Estimates for ideal, clean interfaces

## Ni$_3$Sn$_4$ (100)/VH$_2$ (111) stack
ML-r²SCAN+rVV10 results
work of separation: 2.3 J/m²

## Ni$_3$Se$_2$ (10$\bar{1}$1)/PdHg (111) stack
ML-r²SCAN+rVV10 results
work of separation: 1.62 J/m²

## ScPt$_3$ (110)/YTaO$_4$ (001) stack
ML-r²SCAN+rVV10 results
remark: this method failed a lab check: work of separation
work of separation: 1.68 J/m²

## Ta (100)/AlInP$_2$ (100) [zincblende (110)] stack
ML-r²SCAN+rVV10 results
remark: this method failed a lab check: work of separation
work of separation: 3.45 J/m²

## rock salt-structured ZrN (001)/Cu$_3$Au (111) interface
ML-r²SCAN+rVV10 results
remark: this method has passed no lab check, and failed one on pairs that react
work of separation: 2.3 J/m²

## Ru (10$\bar{1}$1)/RbTbSe$_2$ (10$\bar{1}$4) stack
ML-r²SCAN+rVV10 results
remark: this method failed a lab check: work of separation
work of separation: 1.58 J/m²

## KYS$_2$ (0001)/HgF$_2$ (111) stack
ML-r²SCAN+rVV10 results
work of separation: 0.71 J/m²

## Dy (10$\bar{1}$0)/SrNbO$_3$ (010) stack
ML-r²SCAN+rVV10 results
work of separation: 2.74 J/m²

## I4/mmm SrGa4(101) on P63/mmc V2GaC(10-10)
ML-r²SCAN+rVV10 results
work of separation: 1.65 J/m²

## I41/amd YSi2(001) on Fd-3m Ge(100)
ML-r²SCAN+rVV10 results
remark: this method failed a lab check: work of separation
work of separation: 2.35 J/m²

## ZrN (100)/FeSn (10$\bar{1}$0) stack
ML-r²SCAN+rVV10 results
work of separation: 1.7 J/m²

## TiSi$_2$ (021) (Cmcm)/NiAs (10$\bar{1}$0) stack
ML-r²SCAN+rVV10 results
work of separation: 2.23 J/m²

## Pm-3m Sr3SnO(100) on P63/mmc Mg(0001)
ML-r²SCAN+rVV10 results
work of separation: 1.01 J/m²

## K-terminated cubic perovskite-structured KMgF$_3$ (001)/Au (001) interface
ML-r²SCAN+rVV10 results
remark: this method failed a lab check: a work of adhesion's change between two substrates
work of separation: 0.37 J/m²

## TaB$_2$ (0001)/WS$_2$ (0001) stack
ML-r²SCAN+rVV10 results
remark: this method failed a lab check: work of separation
work of separation: 2.14 J/m²

## Zr (0001)/ZrRh$_3$ (100) stack
ML-r²SCAN+rVV10 results
work of separation: 5.73 J/m²